{"formula": "a-Y₁₂In₁₀Se₅S₇₃", "xc": "ML-HSE06", "remark": "a learned potential made the glass", "estimated gap without tail states [eV]": 2.40}
{"formula": "a-Ge₆₂Sb₂₂S₁₆", "xc": "ML-r2SCAN+rVV10", "remark": "a learned potential made the glass", "E_form [eV per atom]": 0.08}
{"formula": "a-(HfO₂)₀.₅₃(MgO)₀.₂₆(TiO₂)₀.₂₁", "xc": "ML-r2SCAN+rVV10", "remark": "a learned potential made the glass", "mass density (ρ) [g/cm³]": 7.13}
{"formula": "a-Si₀.₈₅Zr₀.₁₅O₀.₉₅₉N₀.₆₉₄", "xc": "ML-r2SCAN+rVV10", "remark": "a learned potential made the glass", "E_form [eV per atom]": -2.16}
{"formula": "H29C22N5O4", "sg": "P-3m1", "xc": "ML-r2SCAN+rVV10", "formation energy per atom [eV per atom]": -0.18}
{"formula": "Ge₂O₃", "sg": "R-3, no. 148", "case": "(0001) surface plane, from the bulk band edges", "xc": "ML-HSE06", "ionization energy [eV]": 5.92}
{"formula": "RbLiPaSi2S8", "sg": "P-1", "xc": "ML-r2SCAN and r2SCAN+rVV10", "static dielectric constant ε_0": 8.8}
{"formula": "Ga₂PdSc", "sg": "Cmcm, no. 63", "xc": "ML-r²SCAN", "ħω_p [eV]": 4.31}
{"formula": "CaBaSi", "sg": "Pnma, no. 62", "case": "at 300 kelvin", "xc": "ML-r²SCAN", "k_L (no isotope scattering) [W/(m·K)]": 1.94}
{"formula": "MgTe", "sg": "P63/mmc", "case": "Sb on Te's site", "xc": "an ML model of the study of a defect (r2SCAN+rVV10, against HSE06's band edges, with one trapped carrier's self-interaction removed)", "remark": "further charges may be stable", "E_form (mid-gap Fermi level, growth conditions favoring the defect) [eV]": 0.71}
{"formula": "Hg-1212 (Hg-1212)", "case": "at 300 kelvin", "xc": "ML-r²SCAN", "k_L (no isotope scattering) [W/(m·K)]": 3.5}
{"formula": "Cu₃Au(111) on Y₂Si₂O₇(110)", "xc": "ML-r2SCAN+rVV10 with HSE06 band edges", "n-type Schottky barrier height [eV]": 2.74}
{"formula": "PbV₄Ba₃O₈", "sg": "C2/c, no. 15", "xc": "ML-GW (G0W0 from r2SCAN)", "estimated band gap [eV]": 1.00}
{"formula": "CoAlBaSO₃", "sg": "P1, no. 1", "xc": "ML-r²SCAN", "electronic dielectric permittivity ε_el (r2SCAN meta-GGA)": 4.36}
{"formula": "P4/nmm LiOH(001)/Fd-3m Si(110) junction, coincidence cell 3", "xc": "ML-r2SCAN+rVV10", "remark": "this method failed a lab check", "ideal work of separation [J/m^2]": 0.17}
{"formula": "amorphous Zr₆₅W₂₉Ba₆ alloy", "xc": "ML-r²SCAN", "remark": "a learned potential made the glass", "mass density (ρ) [g/cm³]": 8.88}
{"formula": "TiSeFePdSb₂", "sg": "R3m, no. 160", "xc": "ML-r²SCAN", "elastic shear modulus [GPa]": 33.0}
{"formula": "Mg4Sb2O", "sg": "I4/mmm", "xc": "ML-HSE06", "estimated band gap [eV]": 1.05}
{"formula": "PbFeO₄B", "sg": "Pnma, no. 62", "xc": "ML-r2SCAN+U", "remark": "without LO-TO splitting", "highest Γ-point phonon frequency [cm^-1]": 1322}
{"formula": "Li–AlN(0001) interface", "xc": "ML-r²SCAN", "interface energy per unit area [J/m^2]": 1.26}
{"formula": "hafnium (Hf)", "sg": "P6₃/mmc, no. 194", "case": "Sc at infinite dilution", "xc": "ML-r²SCAN", "enthalpy of dissolution of the solute from its elemental form [eV]": 0.02}
{"formula": "HgNa₆Cl₈", "sg": "Fm-3m, no. 225", "case": "tellurium incorporated on the chlorine sublattice", "xc": "ML-HSE06", "remark": "further charges may be stable", "acceptor ionization energy (0/-) [eV]": 2.59}
{"formula": "W₇Pd₄AgNbSc", "sg": "P2₁/c, no. 14", "xc": "ML-r²SCAN", "estimated band gap [eV]": 0.00}
{"formula": "In0.3125Ga0.6875As0.3125Sb0.6875/In0.5Al0.25Ga0.25As on CdS0.5625Te0.4375(110)", "xc": "ML-HSE06 + spin-orbit coupling", "remark": "this method failed a lab check", "conduction band offset of In₀.₅Al₀.₂₅Ga₀.₂₅As with respect to In₀.₃₁₂₅Ga₀.₆₈₇₅As₀.₃₁₂₅Sb₀.₆₈₇₅ [eV]": -0.34}